# Estimates from a network trained on simulations for materials that may not exist

Within ML-r2SCAN, a neutral N vacancy in La2Y3Zr14Ti21N40 (P21/m) (N-rich) is found to have a ΔEf of 1.94 eV.
Within ML-r2SCAN, a neutral missing Ag atom in Rb2Ag2PoSe4 (C2/m, no. 12) (in the silver-rich limit) is found to have a ΔEf of 0.60 eV.
A neutral O vacancy in TiP2O7 (P21) (O-rich) was studied in ML-r2SCAN, where its ΔEf equals 4.12 eV.
A neutral missing Rh atom in TiFeRhGe (F-43m, no. 216) (in the rhodium-rich limit) was studied in ML-r2SCAN, where its ΔEf equals 1.26 eV.
A neutral S vacancy in YCuNiS4 (P2/m) (S-rich) was studied in ML-r²SCAN+rVV10, where its ΔEf equals 1.09 eV.
A neutral Ga vacancy in CaAu2Ga (Pnma) (Ga-rich) was studied in ML-r2SCAN, where its ΔEf equals 1.25 eV.
A neutral missing Al atom in Al2BiSb (Pmc2_1, no. 26) (in the aluminum-rich limit) was studied in ML-r2SCAN, where its ΔEf equals 1.93 eV.
A neutral missing K atom in Fr4KNaFe2F12 (R-3m, no. 166) (in the potassium-rich limit) was studied in ML-r²SCAN+U, where its ΔEf equals 6.17 eV.
Within ML-r2SCAN, a neutral missing Hf atom in Hf6B4N (Cmcm, no. 63) (in the hafnium-rich limit) is found to have a ΔEf of 3.95 eV.
A neutral missing N atom in Mg2VN3 (Cmc2_1, no. 36) (in the nitrogen-rich limit) was studied in ML-r2SCAN, where its ΔEf equals 3.31 eV.
A neutral missing O atom in CaAs2(V2O7)3 (P2_1/c, no. 14) (in the oxygen-rich limit) was studied in ML-r2SCAN, where its ΔEf equals 1.15 eV.
A neutral missing Mn atom in Mn2ZnNiRh12 (Cmme, no. 67) (in the manganese-rich limit) was studied in ML-r2SCAN, where its ΔEf equals 2.64 eV.
A neutral missing Br atom in CaSm2Sc5Br8 (I4/mmm, no. 139) (in the bromine-rich limit) was studied in ML-r2SCAN, where its ΔEf equals 3.42 eV.
Within ML-r²SCAN+rVV10, a neutral Rh vacancy in RhSb3S6 (P21/m) (Rh-rich) is found to have a ΔEf of 2.67 eV.
A neutral Cu vacancy in Cu2GeTeS2 (Imm2) (Cu-rich) was studied in ML-r2SCAN, where its ΔEf equals 0.34 eV.
Within ML-r2SCAN, a neutral missing O atom in CsHg(NO3)Cl2 (P6_3/mmc, no. 194) (in the oxygen-rich limit) is found to have a ΔEf of 1.55 eV.